compound, symmetry, functional, result
orthorhombic HfZr₂Ni₂AuZn₃, Amm2, ML-DFT-r2SCAN, resistivity times mean free path along worst axis 33.0 ×10⁻¹⁶ Ω m²
orthorhombic PtAu₂Cu₂, Cmmm, ML-DFT-r2SCAN, interband ε2 (0.75 eV) 29.5